Surrogate-model predictions

compound	symmetry	system	method	remark	result
wurtzite AlN	P63mc	Se on N's site next to Sn on Al's site	ML-HSE	shallow levels aren't counted	(2+/0) transition level above the valence band 3.58 eV
C	Fd-3m	N on C's site next to interstitial O	ML-predicted HSE	shallow levels aren't counted	(+/-) transition level below the conduction band 3.04 eV
bixbyite In$_2$O$_3$	-	P–vacancy pair moving on the O sublattice, q=+1	ML-predicted r²SCAN	-	migration barrier 2.19 eV
alpha-quartz SiO2	P3221	Li on Si's site next to interstitial Cu	estimated HSE	-	E$_{bind}$ for $\mathrm{Li_{Si}}$′′′ + $\mathrm{Cu_{i}}^{•}$ → ($\mathrm{Li_{Si}}$-$\mathrm{Cu_{i}}$)′′ (> 0 is attractive) 3.71 eV
InGaZnO4	P2/m	K on Zn's site next to Na on Zn's site, an ordered alloy	ML-predicted HSE	-	E$_{bind}$ for $\mathrm{K_{Zn}}$′ + $\mathrm{Na_{Zn}}$′ → ($\mathrm{K_{Zn}}$-$\mathrm{Na_{Zn}}$)′′ (> 0 is attractive) -0.25 eV
monoclinic HfO$_2$	-	Be–vacancy pair moving on the Hf sublattice, q=-6	ML-predicted r²SCAN	-	migration barrier 1.85 eV
4H-SiC	P6$_3$mc	Ti-on-C substitution complexed with a Te-on-Si substitution	estimated HSE	shallow levels aren't counted	(2+/+) double donor level above the valence band 1.92 eV
fluorite CaF$_2$	-	Zr-on-Ca substitution complexed with a Nb-on-Ca substitution	ML-predicted HSE	shallow levels aren't counted	(2+/+) double donor level above the valence band 6.69 eV
GaAs (gallium arsenide)	-	P-on-Ga substitution complexed with a Mn-on-Ga substitution	estimated HSE	-	E$_{bind}$ for $\mathrm{Mn_{Ga}}$′ + $\mathrm{P_{Ga}}^{×}$ → ($\mathrm{Mn_{Ga}}$-$\mathrm{P_{Ga}}$)′ (> 0 is attractive) 0.21 eV
GaN (gallium nitride)	-	Ga monovacancy complexed with a S-on-N substitution	ML-estimated HSE	shallow levels aren't counted	(+/0) donor level above the valence band 1.01 eV
MgO	Fm-3m	C on Mg's site next to Ti on Mg's site	ML-estimated HSE	-	E$_{bind}$ for $\mathrm{C_{Mg}}^{•}$ + $\mathrm{Ti_{Mg}}^{•}$ → ($\mathrm{C_{Mg}}$-$\mathrm{Ti_{Mg}}$)$^{••}$ (> 0 is attractive) 1.04 eV
θ-Al$_2$O$_3$	-	Mn–vacancy pair moving on the Al sublattice, q=+1	ML-HSE	-	migration barrier 2.99 eV
diamond cubic Si	Fd-3m	S on Si's site next to interstitial Co	surrogate HSE	-	E$_{bind}$ for $\mathrm{S_{Si}}^{×}$ + $\mathrm{Co_{i}}^{×}$ → ($\mathrm{S_{Si}}$-$\mathrm{Co_{i}}$)$^{×}$ (> 0 is attractive) 0.98 eV
monoclinic ZrO$_2$	P2$_1$/c	Na-on-Zr substitution complexed with a Ba-on-Zr substitution	ML-predicted HSE	-	E$_{bind}$ for $\mathrm{Ba_{Zr}}^{×}$ + $\mathrm{Na_{Zr}}$′ → ($\mathrm{Ba_{Zr}}$-$\mathrm{Na_{Zr}}$)′ (> 0 is attractive) 1.72 eV
Ge	-	interstitial Cl atom complexed with a substitutional Bi impurity	ML-predicted HSE	-	E$_{bind}$ for $\mathrm{Bi_{Ge}}^{•}$ + $\mathrm{Cl_{i}}^{•}$ → ($\mathrm{Bi_{Ge}}$-$\mathrm{Cl_{i}}$)$^{••}$ (> 0 is attractive) -0.25 eV
β-Ga$_2$O$_3$	C2/m	O interstitial complexed with a N-on-O substitution	ML-HSE	-	E$_{bind}$ for neutral pair from neutral constituents (> 0 is attractive) 0.65 eV
Si3N4	P63/m	Ta migration by the interstitial mechanism, β-phase, charge 0	ML-estimated HSE	-	migration barrier 1.06 eV
ZnS	F-43m	Al migration by the interstitial mechanism, zinc-blende, charge +3	surrogate r²SCAN	-	migration barrier 1.52 eV
BN	F-43m	Hf on B's site next to interstitial Ni	estimated HSE	-	E$_{bind}$ for $\mathrm{Hf_{B}}^{•}$ + $\mathrm{Ni_{i}}^{••}$ → ($\mathrm{Hf_{B}}$-$\mathrm{Ni_{i}}$)$^{•••}$ (> 0 is attractive) -1.12 eV
ZnO (zinc oxide)	-	Sr-on-Zn substitution complexed with a Ge-on-Zn substitution	ML-predicted HSE	-	E$_{bind}$ for $\mathrm{Ge_{Zn}}^{••}$ + $\mathrm{Sr_{Zn}}^{×}$ → ($\mathrm{Ge_{Zn}}$-$\mathrm{Sr_{Zn}}$)$^{••}$ (> 0 is attractive) 0.14 eV
2H-MoS2	P63/mmc	In on Mo's site next to a vacancy of Mo	surrogate HSE	shallow levels aren't counted	(2-/3-) triple acceptor level above the valence band 0.89 eV
alpha-quartz GeO$_2$	-	interstitial Be atom complexed with a Cu-on-Ge substitution	ML-HSE	-	E$_{bind}$ for $\mathrm{Cu_{Ge}}$′′′ + $\mathrm{Be_{i}}^{••}$ → ($\mathrm{Cu_{Ge}}$-$\mathrm{Be_{i}}$)′ (> 0 is attractive) 4.36 eV
anatase TiO2	I41/amd	Al on Ti's site next to Be on Ti's site	estimated HSE	-	E$_{bind}$ for $\mathrm{Al_{Ti}}$′ + $\mathrm{Be_{Ti}}^{×}$ → ($\mathrm{Al_{Ti}}$-$\mathrm{Be_{Ti}}$)′ (> 0 is attractive) 0.55 eV
ZnTe (zinc telluride)	-	Te monovacancy complexed with a Ti-on-Zn substitution	ML-estimated HSE	-	E$_{bind}$ for $\mathrm{Ti_{Zn}}$′ + $\mathrm{V_{Te}}^{×}$ → ($\mathrm{Ti_{Zn}}$-$\mathrm{V_{Te}}$)′ (> 0 is attractive) 0.6 eV